Estimates for ideal, clean interfaces

[ML-predicted r²SCAN+rVV10] film of cubic ZrB₁₂(111) on γ-AgI(111)B (remark: this method failed a lab check: work of separation): work of separation = 0.9 J m-2
[ML-predicted r²SCAN+rVV10] film of hexagonal La₁₀Si₈O₃(101̄0) on perovskite LaRhO₃(110) (remark: this method failed a lab check: work of separation): work of separation = 3.34 J m-2
[ML-predicted r²SCAN+rVV10] film of hexagonal V₂AlC(0001) on C15 ZrW₂(111): work of separation = 5.54 J m-2
[ML-predicted r²SCAN+rVV10] film of bcc Mo(100) on trigonal Ge₂Sb₂Te₅(0001) (remark: this method failed a lab check: work of separation): work of separation = 2.69 J m-2
[ML-predicted r²SCAN+rVV10] film of tetragonal Ba₂ZrO₄(001) on cubic BaZrO₃(100): work of separation = 2.72 J m-2
[ML-predicted r²SCAN+rVV10] film of α-Li₃N(112̄0) on wurtzite-stannite Cu₂MgSiSe₄(010): work of separation = 1.47 J m-2
[ML-predicted r²SCAN+rVV10] F-43m DyNiSb(100) on F-43m AlSb(100): work of separation = 2.27 J m-2
[ML-predicted r²SCAN+rVV10] Y(0001)/matlockite-type LaOCl(001) interface (remark: this method failed a lab check: a work of adhesion's change between two substrates): work of separation = 0.76 J m-2